Approximate values: calculated results with some random noise added.

The approximate HSE06 number for the migration barrier within the (0 0 1) plane of Cu_i migration in rhombohedral lithium tantalate (R3c, rhombohedral, charge state +2, unpaired electrons: 1) is 0.9 eV.
For reference, the approximate r²SCAN migration barrier within the (0 0 1) plane for V_Be-mediated Cd_Be diffusion in wurtzite beryllium oxide (P63mc, hexagonal, charge state -2) is about 1.99 eV.
Note on Pt_i migration in ordered zinc-blende As2GaIn (P-4m2, tetragonal, charge state +1, unpaired electrons: 1) (remark: The search reached its limit of time before it had tried every likely hop, so a lower path is likelier than usual): migration barrier at least along [1 -1 0] with approximate HSE06 is about 0.82 eV.
For the barrier to long-range migration in three dimensions of P_i migration in zinc-blende aluminum arsenide (F-43m, cubic, charge state -1), approximate r²SCAN yields about 1.28 eV.
The short answer is that the approximate r²SCAN migration barrier within the (1 0 0) plane for Fe_i migration in monoclinic zirconia (P21/c, monoclinic, charge state 0, unpaired electrons: 2) is about 2.17 eV.
Approximate HSE06 predicts the barrier to long-range migration in three dimensions for Cl_i migration in rock-salt magnesium oxide (Fm-3m, cubic, charge state -1) to be 0.6 eV.
Evaluating the migration barrier within the (0 0 1) plane for S migration by the vacancy mechanism in WSe2 (P63/mmc, bulk 2H, on Se's site, paired with a vacancy of Se, charge 0) with approximate r²SCAN gives 2.94 eV.
The table lists the approximate r²SCAN barrier to long-range migration in three dimensions for Li_i migration in zinc-blende ZnS (F-43m, cubic, charge state +1) as about 0.43 eV.
The entry for Pt_i migration in monoclinic zirconia (P21/c, monoclinic, charge state +2) records the approximate HSE06 Em along [1 0 1] as 3.65 eV.
Our approximate r²SCAN estimate of the barrier to long-range migration in three dimensions for Ni_i migration in fluorite-type calcium fluoride (Fm-3m, cubic, charge state 0) is 0.63 eV.
For the Em along [0 1 0] for V_Al-mediated Fe_Al diffusion in θ-alumina (C2/m, monoclinic, charge state -3, unpaired electrons: 5), the approximate HSE06 value is about 2.59 eV.
For a system consisting of Cu_i migration in diamond-cubic carbon (Fd-3m, cubic, charge state 0, unpaired electrons: 1), the approximate r²SCAN barrier to long-range migration in three dimensions is about 0.24 eV.
Note on Ge_i migration in α-quartz silica (P3221, trigonal, charge state +2): Em along [0 0 1] with approximate HSE06 is about 0.29 eV.
Evaluating the Em along [0 0 1] for Pd migration by the interstitial mechanism in Si3N4 (P63/m, β-phase, charge 0) with approximate HSE06 gives about 0.0 eV.
In the case of V_Si-mediated Ga_Si diffusion in diamond-cubic silicon (Fd-3m, cubic, charge state -1, unpaired electrons: 2), the barrier to long-range migration in three dimensions from approximate HSE06 is about 1.09 eV.
Our approximate r²SCAN estimate of the Em along [0 0 1] for V_Ta-mediated W_Ta diffusion in WC-type tantalum nitride (P-6m2, hexagonal) is about 4.0 eV.
For P migration by the interstitial mechanism in TiO2 (P42/mnm, rutile, charge +5) (remark: In r2SCAN a form with the displaced host atom further from the guest, or the host further rearranged, lies up to 0.5 eV below the lowest compact form), approximate r²SCAN gives the Em along [0 0 1] as about 1.30 eV.
